Approximate values from a learned model for possibly hypothetical materials (not first-principles results)

[ML-r2SCAN+U] Na2MnTeO6 (C2/c): zero-point energy = 70.2 meV per atom
[ML-r2SCAN] FeS28N8 (P422): zero-point energy = 61.7 meV per atom
[ML-r2SCAN+rVV10] Rb2AuTaS4 (Fddd): zero-point energy = 30.0 meV per atom
[ML-r2SCAN+U] Li2MoO4 (P4122): zero-point energy = 74.4 meV per atom
[ML-r2SCAN+U] CaAl3O(PO4)3 (P21/m): zero-point energy = 98 meV per atom
[ML-r2SCAN+rVV10] Ge9Te4S16 (I-4): zero-point energy = 39.0 meV per atom
[ML-r2SCAN] Cd3GeAs2S2 (I-4m2): zero-point energy = 30.3 meV per atom
[ML-r2SCAN+rVV10] Mg2InBS5 (Cmc21): zero-point energy = 49.7 meV per atom
[ML-r2SCAN] BaAlSiH (P3m1): zero-point energy = 76 meV per atom
[ML-r2SCAN] Ba2InB2BrO5 (P-6c2): zero-point energy = 75 meV per atom
[ML-r2SCAN] LuGa7O12 (P-1): zero-point energy = 71.0 meV per atom
[ML-r2SCAN] DyInPb (I4/mmm): zero-point energy = 15.2 meV per atom
[ML-r2SCAN+rVV10] MgV2Co3Sb3 (Imm2): zero-point energy = 39.5 meV per atom
[ML-r2SCAN] eta-W6Co6C: zero-point energy = 39.9 meV per atom
[ML-r2SCAN] In6NbO12 (R-3): zero-point energy = 56.6 meV per atom
[ML-r2SCAN+rVV10] ordered CdTe0.875Se0.125 (F-43m): zero-point energy = 18.9 meV per atom
[ML-r2SCAN] Sr2Cu3O4Cl2 (P42nm): zero-point energy = 46.2 meV per atom
[ML-r2SCAN] MgCrSb2 (Pna21): zero-point energy = 27.7 meV per atom
[ML-r2SCAN] Cu2ZnSnSe2As2 (Pmmn): zero-point energy = 26.9 meV per atom
[ML-r2SCAN+rVV10] Zr5Sn5O17 (Amm2): zero-point energy = 62.8 meV per atom
[ML-r2SCAN] CuGeCr4S8 (F-43m): zero-point energy = 44.3 meV per atom
[ML-r2SCAN] Ba2AlNbO6 (Fm-3m): zero-point energy = 62.1 meV per atom
[ML-r2SCAN] Li2Zn(TeO3)2 (R-3m): zero-point energy = 61.6 meV per atom
[ML-r2SCAN] CaSc3(BO3)4 (Pm): zero-point energy = 93 meV per atom
[ML-r2SCAN] Mn4Ni8AgAu3S16 (P-42m): zero-point energy = 40.3 meV per atom
[ML-r2SCAN+rVV10] PtSe2S6 (C2/m): zero-point energy = 41.7 meV per atom
[ML-r2SCAN] Ba2UO2(AsO4)2 (P-1): zero-point energy = 65.5 meV per atom
[ML-r2SCAN] Be4Cu4TeRu3O16 (I4/mmm): zero-point energy = 78 meV per atom
[ML-r2SCAN+rVV10] Mo2SeO3 (P3m1): zero-point energy = 67.5 meV per atom
[ML-r2SCAN] LaMg12H12 (P31c): zero-point energy = 102 meV per atom
[ML-r2SCAN] Bi13Gd3O24 (C2): zero-point energy = 47.5 meV per atom
[ML-r2SCAN+rVV10] Y4Sc4ZnBi3Se4 (I4/mmm): zero-point energy = 25.5 meV per atom